ML-r2SCAN predicts that Sr2CoNi2As6Pd7 [Pmma, no. 51] has an electrical resistivity times electron MFP of 22.7 ×10⁻¹⁶ Ω m².
ML-HSE06 gives BaSeO3 [P2_1/c, no. 14] an estimated E_gap with SO coupling of 5.73 eV.
ML-r²SCAN+rVV10 gives InSe(0001) (P6_3/mmc)/CdP2(100) a shortest film–substrate distance of 3.04 Å.
ML-r²SCAN+U gives Mn3TeO8 [P6_3mc, no. 186] a logarithmic volume derivative of the magnetic moment of 0.40.
ML-r2SCAN gives Ca2AlGa [Fm-3m] a Re(ε) at 633 nm of -8.3.
ML-r2SCAN predicts that Ba2V3Ga4Sn [P-4m2, no. 115] has a ΔE_f with SOC of -0.29 eV/atom.
ML-r2SCAN gives Ni3Rh2B2 [C2/m, no. 12] a reflectance dip wavelength of 433 nm.
ML-PBEsol gives Hf3Al11Ga8 [I-43m, no. 217] a mean atomic volume of 16.8 A^3/atom.
ML-r2SCAN gives TiTa2Pt [Ama2, no. 40] an estimated E_gap with SO coupling of 0.00 eV.
ML-r2SCAN gives Sc3Al5 [P4/mmm, no. 123] a volume-normalised absorption cross-section of a small spherical particle in water over 400–700 nm of 14.2 μm²/μm³.
ML-r2SCAN gives U12Sb3Se [Pca2_1, no. 29] a lowest Drude plasma frequency of 1.53 eV.
ML-r²SCAN shifted to the HSE06 gap predicts that MgCdZn2Te4 [I-42m] has a n_∞ of 2.59.